Estimates for ideal, clean interfaces

{"compound": "NdPt2(111)/CrB4(001) stack", "method": "ML-estimated r²SCAN+rVV10", "work of separation [J/m²]": 3.8}
{"compound": "Fm-3m Ar(110) on F-43m LiAlGe(110)", "method": "ML-estimated r²SCAN+rVV10", "work of separation [J/m²]": 0.13}
{"compound": "Mo(110) on Y-terminated YB2(0001)", "method": "ML-estimated r²SCAN+rVV10", "remark": "this method has passed no lab check, and failed one on pairs that react", "work of separation [J/m²]": 3.19}
{"compound": "TbMg(100)/ZrN(100) stack", "method": "ML-estimated r²SCAN+rVV10", "work of separation [J/m²]": 2.08}
{"compound": "PtGe2(110)/PbClF(001) stack", "method": "ML-estimated r²SCAN+rVV10", "remark": "this method failed a lab check: work of separation", "work of separation [J/m²]": 0.33}
{"compound": "Cs(110)/Ti2AlN(10-10) stack", "method": "ML-estimated r²SCAN+rVV10", "work of separation [J/m²]": 0.51}
{"compound": "CuZn(110) on CaMoO4(001)", "method": "ML-estimated r²SCAN+rVV10", "remark": "this method failed a lab check: a work of adhesion's change between two substrates", "work of separation [J/m²]": 0.49}
{"compound": "Th(110)/NdGa2(10-12) stack", "method": "ML-estimated r²SCAN+rVV10", "work of separation [J/m²]": 2.31}
{"compound": "Zr5Te4(110)/TiSe(10-10) stack", "method": "ML-estimated r²SCAN+rVV10", "work of separation [J/m²]": 0.6}
{"compound": "La2O2S(0001)/Sb2Te2Se(0001) stack", "method": "ML-estimated r²SCAN+rVV10", "work of separation [J/m²]": 0.39}
{"compound": "MnPd(001)/Ba2SnO4(001) stack", "method": "ML-estimated r²SCAN+rVV10", "remark": "this method failed a lab check: work of separation", "work of separation [J/m²]": 1.19}
{"compound": "BaAg2(112)/Mo3B2(100) stack", "method": "ML-estimated r²SCAN+rVV10", "work of separation [J/m²]": 2.15}